# Neural-network predictions for known or invented materials

orthorhombic Co6CaP4 (Imma, no. 74), interchange of one Co atom and one Ca atom, charge: 0; ML-r2SCAN; antisite pair formation energy (nearby sites): 4.1 eV
orthorhombic Mo6ScGe6 (Amm2, no. 38), interchange of one Mo atom and one Ge atom, charge: 0; ML-r2SCAN; antisite pair formation energy (nearby sites): 2.4 eV
Sn3Ge3Bi4 (C2/c), Sn and Bi on each other's sites, charge: 0; ML-r2SCAN; antisite pair formation energy (nearby sites): 0.0 eV
monoclinic GaCuSiTe4 (Pc, no. 7), interchange of one Si atom and one Te atom, charge: 0; ML-r2SCAN+rVV10; antisite pair formation energy (nearby sites): 2.5 eV
cubic Mg2Mn (Fm-3m, no. 225), interchange of one Mn atom and one Mg atom, charge: 0; ML-r2SCAN; antisite pair formation energy (nearby sites): 0.3 eV
tetragonal Mo15Nb (I4122, no. 98), interchange of one Mo atom and one Nb atom, charge: 0; ML-r2SCAN; antisite pair formation energy (nearby sites): -0.1 eV
tetragonal Al5Mn6Si6 (I4/mmm, no. 139), interchange of one Si atom and one Al atom, charge: 0; ML-r2SCAN; antisite pair formation energy (nearby sites): 0.3 eV
orthorhombic NiMnGe (Pnma, no. 62), interchange of one Ge atom and one Ni atom, charge: 0; ML-r2SCAN; antisite pair formation energy (nearby sites): 1.9 eV
Y2Zr3Sn3Sb5 (P1), Sn and Sb on each other's sites, charge: 0; ML-r2SCAN; antisite pair formation energy (nearby sites): 0.3 eV
cubic Au2SnYRb (F-43m, no. 216), interchange of one Sn atom and one Au atom, charge: 0; ML-r2SCAN; antisite pair formation energy (nearby sites): 1.0 eV
triclinic Cd2Zn3Si3Ge2As10 (P-1, no. 2), interchange of one Zn atom and one Si atom, charge: 0; ML-r2SCAN; antisite pair formation energy (nearby sites): 0.6 eV
YBS (Pnma), B and S on each other's sites, charge: 0; ML-r2SCAN; antisite pair formation energy (nearby sites): 3.8 eV
orthorhombic PtRhMoNb (Pmmm, no. 47), interchange of one Rh atom and one Pt atom, charge: 0; ML-r2SCAN; antisite pair formation energy (nearby sites): 0.0 eV
trigonal Ba2BO3Cl (P-3m1, no. 164), interchange of one Ba atom and one B atom, charge: 0; ML-r2SCAN; antisite pair formation energy (nearby sites): 5.5 eV
monoclinic aluminium tantalate (AlTaO4) (C2/m, no. 12), interchange of one Al atom and one Ta atom, charge: 0; ML-r2SCAN; antisite pair formation energy (nearby sites): 2.0 eV
Y2InAlC (P4/mmm), Al and C on each other's sites, charge: 0; ML-r2SCAN; antisite pair formation energy (nearby sites): 3.6 eV